Learned estimates of DFT results:

ML-r2SCAN meta-GGA gives the (211) face of Ge1 Na1 O4 Y1 (No. 57) (from the bulk band edges) an ionization energy of 6.9 eV.

ML-r2SCAN meta-GGA gives the (001) face of Mn1 O5 S2 (No. 60) (from the bulk band edges) an ionization energy of 6.3 eV.

ML-HSE06 hybrid DFT gives the (102) surface of BaSr2Cr9O24 (P-1) (from the bulk band edges) an ionization energy of 7.4 eV.

ML-r2SCAN meta-GGA predicts that the (001) face of Ba1 Bi6 O20 V4 (No. 2) (from the bulk band edges) has an ionization energy of 6.3 eV.